Predictions of a model fitted to DFT for possibly hypothetical materials (not calculations):

We ran ML-r2SCAN on orthorhombic Ru2BiO5 (Pnma) and found that its elastic constant (C66) is 75.3 GPa.
When tetragonal Pt2RhCr (P4/mmm) is calculated with ML-r2SCAN, the elastic constant (C66) is 149.5 GPa.
When Ba3Ca3Zn3Ga3Bi (Cm) is calculated with ML-r2SCAN, the elastic constant (C66) is 22.0 GPa.
We ran ML-r2SCAN on orthorhombic GaRhLaRa (Amm2) and found that its elastic constant (C66) is 16.3 GPa.
We ran ML-r2SCAN on monoclinic TaBaF7 (P21/c) and found that its elastic constant (C66) is 20.7 GPa.
When tetragonal Hg3ZrTeSCl6 (P-4m2) is calculated with ML-r2SCAN+rVV10, the elastic constant (C66) is 10.0 GPa.
We ran ML-r2SCAN on orthorhombic TiVB2Ir (Pmm2) and found that its elastic constant (C66) is 214.2 GPa.
We ran ML-r2SCAN on orthorhombic Tc3CrTi2 (Cmmm) and found that its elastic constant (C66) is 86.8 GPa.